# Learned estimates of DFT results for possibly hypothetical materials (not simulated directly)

Crystal, Theory, Remark, Result
In0.0625Al0.9375P0.9375Sb0.0625/GaAs0.9375Sb0.0625 interface (substrate: GaAs(001)), ML-HSE06 + SOC, this method failed a lab check, CBO (GaAs0.9375Sb0.0625 relative to In0.0625Al0.9375P0.9375Sb0.0625) 0.20 eV
Si0.8125Ge0.1875/Si0.96875Sn0.03125 interface (substrate: Ge(110)), ML-HSE06 + SOC, this method failed a lab check, CBO (Si0.96875Sn0.03125 relative to Si0.8125Ge0.1875) -0.07 eV
Al0.75Ga0.25As/In0.5Al0.5As interface (substrate: GaAs(001)), ML-HSE06 + SOC, this method failed a lab check, CBO (In0.5Al0.5As relative to Al0.75Ga0.25As) -0.14 eV
Al0.8125Ga0.1875Sb/In0.25Ga0.75Sb interface (substrate: In0.375Al0.625As(001)), ML-HSE06 + SOC, this method failed a lab check, CBO (In0.25Ga0.75Sb relative to Al0.8125Ga0.1875Sb) -0.09 eV
Zn0.1875Cd0.8125Se/In0.6875Al0.3125As on AlSb(110), ML-HSE06 + SOC, this method failed a lab check, CBO (In0.6875Al0.3125As relative to Zn0.1875Cd0.8125Se) -0.05 eV
In0.25Ga0.75As0.25Sb0.75/In0.625Al0.125Ga0.25As interface (substrate: InAs(001)), ML-HSE06 + SOC, this method failed a lab check, CBO (In0.625Al0.125Ga0.25As relative to In0.25Ga0.75As0.25Sb0.75) -0.38 eV
Hg0.6875Cd0.3125S0.8125Se0.1875/Hg0.25Cd0.75S0.375Se0.4375Te0.1875 on MgS0.75Te0.25(001), ML-HSE06 + SOC, this method failed a lab check, CBO (Hg0.25Cd0.75S0.375Se0.4375Te0.1875 relative to Hg0.6875Cd0.3125S0.8125Se0.1875) 0.45 eV
In0.4375Ga0.5625P0.4375Sb0.5625/InP interface (substrate: InP(001)), ML-HSE06 + SOC, this method failed a lab check, CBO (InP relative to In0.4375Ga0.5625P0.4375Sb0.5625) -0.24 eV
In0.3125Ga0.6875As/In0.6875Ga0.3125As0.6875P0.3125 on InP(001), ML-HSE06 + SOC, this method failed a lab check, CBO (In0.6875Ga0.3125As0.6875P0.3125 relative to In0.3125Ga0.6875As) 0.02 eV
InAs/In0.8125Al0.1875As interface (substrate: GaAs0.5P0.5(001)), ML-HSE06 + SOC, this method failed a lab check, CBO (In0.8125Al0.1875As relative to InAs) 0.27 eV
InAs0.1875N0.8125/MgS0.625Te0.375 interface (substrate: GaSb(110)), ML-HSE06 + SOC, this method failed a lab check, CBO (MgS0.625Te0.375 relative to InAs0.1875N0.8125) 1.53 eV
Si0.125Ge0.875/Si0.625Ge0.375 on Si(001), ML-HSE06 + SOC, this method failed a lab check, CBO (Si0.625Ge0.375 relative to Si0.125Ge0.875) -0.21 eV
AlAs0.0625P0.9375/In0.1875Al0.375Ga0.4375P on GaAs(001), ML-HSE06 + SOC, this method failed a lab check, CBO (In0.1875Al0.375Ga0.4375P relative to AlAs0.0625P0.9375) 0.34 eV
Al0.875Ga0.125Sb/In0.9375Ga0.0625As0.8125P0.1875 interface (substrate: Al0.375Ga0.625Sb(001)), ML-HSE06 + SOC, this method failed a lab check, CBO (In0.9375Ga0.0625As0.8125P0.1875 relative to Al0.875Ga0.125Sb) -1.35 eV
GaAs0.375P0.625/AlP interface (substrate: GaAs0.125P0.875(001)), ML-HSE06 + SOC, this method failed a lab check, CBO (AlP relative to GaAs0.375P0.625) -0.64 eV
CdS0.75Te0.25/ZnTe interface (substrate: ZnTe(001)), ML-HSE06 + SOC, this method failed a lab check, CBO (ZnTe relative to CdS0.75Te0.25) 1.24 eV
In0.25Al0.5625Ga0.1875As0.3125Sb0.6875/In0.625Ga0.375As interface (substrate: GaSb(001)), ML-HSE06 + SOC, this method failed a lab check, CBO (In0.625Ga0.375As relative to In0.25Al0.5625Ga0.1875As0.3125Sb0.6875) -1.06 eV
GaAs0.9375P0.0625/Zn0.9375Mg0.0625Se interface (substrate: GaAs(001)), ML-HSE06 + SOC, this method failed a lab check, CBO (Zn0.9375Mg0.0625Se relative to GaAs0.9375P0.0625) 0.07 eV
InP0.5625Sb0.4375/In0.4375Al0.125Ga0.4375As0.75Sb0.25 interface (substrate: In0.875Al0.125As(110)), ML-HSE06 + SOC, this method failed a lab check, CBO (In0.4375Al0.125Ga0.4375As0.75Sb0.25 relative to InP0.5625Sb0.4375) -0.25 eV
In0.625Al0.375As0.375P0.625/GaAs interface (substrate: In0.1875Ga0.8125P(001)), ML-HSE06 + SOC, this method failed a lab check, CBO (GaAs relative to In0.625Al0.375As0.375P0.625) 0.07 eV
Al0.9375Ga0.0625As/Si0.03125Ge0.96875 interface (substrate: AlAs(001)), ML-HSE06 + SOC, this method failed a lab check, CBO (Si0.03125Ge0.96875 relative to Al0.9375Ga0.0625As) -0.06 eV
Hg0.5625Cd0.4375Te/Hg0.375Cd0.625Se0.5625Te0.4375 interface (substrate: CdTe(001)), ML-HSE06 + SOC, this method failed a lab check, CBO (Hg0.375Cd0.625Se0.5625Te0.4375 relative to Hg0.5625Cd0.4375Te) -0.14 eV
In0.125Al0.25Ga0.625P/GaAs0.5P0.5 interface (substrate: GaP(001)), ML-HSE06 + SOC, this method failed a lab check, CBO (GaAs0.5P0.5 relative to In0.125Al0.25Ga0.625P) 0.18 eV
InP0.875Sb0.125/In0.8125Al0.1875As interface (substrate: In0.25Al0.75As(001)), ML-HSE06 + SOC, this method failed a lab check, CBO (In0.8125Al0.1875As relative to InP0.875Sb0.125) -0.11 eV